Learned estimates of DFT results

ML-r2SCAN shifted to the HSE06 gap gives ReCaN3 (space group No. 15) a zero-frequency electronic birefringence Δn(0) of 0.18.